Surrogate-model predictions

compound	symmetry	case	method	remark	double acceptor level (−/2−) above Ev [eV]
HfO₂	Pca2₁	pair made of Cu substituting for Hf and I substituting for O	surrogate HSE06	shallow levels aren't counted	2.75